HgCrAsO6 [R-3m, rhombohedral] by ML-r²SCAN+U+rVV10 => m_e* 4 m₀
C7H14Sr4O3 [P-1] by ML-r²SCAN+rVV10 => m_e* 1.6 m₀
SrGa3Cr9O19 [Pmmn, orthorhombic] by ML-r²SCAN+U => m_e* 4 m₀
Bi(IO3)3·2H2O [P-1, triclinic] by ML-r²SCAN+rVV10 => m_e* 1.6 m₀
P2Se2O9 [Pmc21] by ML-r²SCAN => m_e* 2.3 m₀
SrSiCr2O8 [F222, orthorhombic] by ML-r²SCAN+U => m_e* 8 m₀
SrYInO4 [Fdd2] by ML-r²SCAN => m_e* 0.4 m₀
C13H9BrOS [P21, monoclinic] by ML-r²SCAN+rVV10 => m_e* 6 m₀
Sr3CaB8O16 [Pba2, orthorhombic] by ML-r²SCAN => m_e* 0.6 m₀
NiNb3F18 [R32, rhombohedral] by ML-r²SCAN => m_e* 17 m₀
AgTaO3 [Cmcm, orthorhombic] by ML-r²SCAN => m_e* 0.5 m₀
RaNa2SrY2S6 [Cmcm, orthorhombic] by ML-r²SCAN => m_e* 0.6 m₀
Zn3Cu3W2O12 [P-1, triclinic] by ML-r²SCAN, over all directions => m_e* 7 m₀
LaLuSiO5 [P21/c, monoclinic] by ML-r²SCAN => m_e* 2.4 m₀
SrZn2MoN4 [Pna21, orthorhombic] by ML-r²SCAN => m_e* 1.9 m₀
Na8Ca4Hf3TiO16 [P2/m] by ML-r²SCAN => m_e* 5 m₀
HgCu2O6 [C2/m] by ML-r²SCAN => m_e* 1.5 m₀
Rb2MnSe2 [P63cm] by ML-r²SCAN+rVV10 => m_e* 0.4 m₀
In3GaFe4N8 [Amm2, orthorhombic] by ML-r²SCAN+rVV10 => m_e* 1.0 m₀
Ca2CuSO6 [I4/mmm, tetragonal] by ML-r²SCAN => m_e* 4 m₀
Sr7PbY8O24 [Immm, orthorhombic] by ML-r²SCAN => m_e* 1.5 m₀
C8H9CoNO6 [P21, monoclinic] by ML-r²SCAN+rVV10 => m_e* 12 m₀
P6O7Cl5 [Pm] by ML-r²SCAN+U => m_e* 8 m₀
PaTiCl6 [C2/m, monoclinic] by ML-r²SCAN+U+rVV10 => m_e* 5 m₀
Si5BO12 [C2/m, monoclinic] by ML-r²SCAN+U+rVV10 => m_e* 10 m₀
BaSbO2F [Pnma, orthorhombic] by ML-r²SCAN+rVV10 => m_e* 1.1 m₀
Na4GeSe4·14H2O [C2] by ML-r²SCAN+rVV10 => m_e* 0.5 m₀
CsNb4GaN8 [I-42d] by ML-r²SCAN => m_e* 0.8 m₀
Rb2SbCl3F2 [P-1] by ML-r²SCAN+rVV10 => m_e* 1.5 m₀
NaTi8O13 [P1, triclinic] by ML-r²SCAN+U => m_e* 9 m₀
stannite Cu2HgSnTe4 by ML-r²SCAN+rVV10 => m_e* 0.11 m₀
Ag3Fe2F9 [R-3c, rhombohedral] by ML-r²SCAN => m_e* 22 m₀